Estimates from a network trained on simulations for known or invented materials.

When the diamond(001)/LaNi<sub>3</sub> interface is calculated with ML-r2SCAN meta-GGA, the energy per unit interface area is 3.20 J/m².